Predictions of a model fitted to DFT for possibly hypothetical materials (not calculations).

Calculations on monolayer Sb2Te3 on TiTe2 with ML-r²SCAN+rVV10 yield a unrelaxed work of separation of 0.26 J/m².
With ML-r²SCAN+rVV10, we obtain for 1L MoS2 on a Mo(100) electrode a unrelaxed work of separation of 2.69 J/m².
With ML-r²SCAN+rVV10, we obtain for 1L ZrSe2 on a Nb(110) electrode a unrelaxed work of separation of 2.16 J/m².
Calculations on 1L antimonene on an IrO2(110) electrode with ML-r²SCAN+rVV10 yield a unrelaxed work of separation of 2.43 J/m².
Calculations on monolayer GaS on As(0001) with ML-r²SCAN+rVV10 yield a unrelaxed work of separation of 0.22 J/m².
With ML-r²SCAN+rVV10, we obtain for 1L α-In2Se3 (tetrahedral In down) on a WSi2(110) electrode a unrelaxed work of separation of 1.67 J/m².
With ML-r²SCAN+rVV10, we obtain for 1L WSe2 on a Ti(10-11) electrode a unrelaxed work of separation of 1.86 J/m².
With ML-r²SCAN+rVV10, we obtain for 1L BiOI on a Tl(10-10) electrode a unrelaxed work of separation of 0.32 J/m².
Calculations on 1L PdS2 on a ZrC(100) electrode with ML-r²SCAN+rVV10 yield a unrelaxed work of separation of 0.81 J/m².
With ML-r²SCAN+rVV10, we obtain for 1L α-In2Se3 (octahedral In down) on a Zr(0001) electrode a unrelaxed work of separation of 6.28 J/m².
Calculations on monolayer WSe2 on Ni(100) with ML-r²SCAN+rVV10 yield a unrelaxed work of separation of 1.25 J/m².
Calculations on monolayer GaTe on ZrC(100) with ML-r²SCAN+rVV10 yield a unrelaxed work of separation of 0.44 J/m².
Calculations on 1L SnO on a Cu(110) electrode with ML-r²SCAN+rVV10 yield a unrelaxed work of separation of 1.23 J/m².
With ML-r²SCAN+rVV10, we obtain for monolayer PtS2 on Cu(111) a unrelaxed work of separation of 1.34 J/m².
With ML-r²SCAN+rVV10, we obtain for 1L SnS2 on a ZrC(100) electrode a unrelaxed work of separation of 0.92 J/m².
With ML-r²SCAN+rVV10, we obtain for 1L GaS on a Zn(10-10) electrode a unrelaxed work of separation of 0.31 J/m².
With ML-r²SCAN+rVV10, we obtain for monolayer BiOI on NbN(100) a unrelaxed work of separation of 0.69 J/m².
Calculations on 1L MoS2 on a ZrSiTe electrode with ML-r²SCAN+rVV10 yield a unrelaxed work of separation of 0.29 J/m².
With ML-r²SCAN+rVV10, we obtain for monolayer antimonene on Cu(100) a unrelaxed work of separation of 1.25 J/m².
With ML-r²SCAN+rVV10, we obtain for 1L GeSe on a MoSi2(110) electrode a unrelaxed work of separation of 1.45 J/m².
With ML-r²SCAN+rVV10, we obtain for 1L MoSi2N4 on a Pt3Sn(111) electrode a unrelaxed work of separation of 0.47 J/m².
With ML-r²SCAN+rVV10, we obtain for 1L WSe2 on a Ru(11-20) electrode a unrelaxed work of separation of 1.42 J/m².
With ML-r²SCAN+rVV10, we obtain for monolayer GaSe on Cd(0001) a unrelaxed work of separation of 0.34 J/m².
Calculations on 1L ZrS2 on a Ni(100) electrode with ML-r²SCAN+rVV10 yield a unrelaxed work of separation of 2.08 J/m².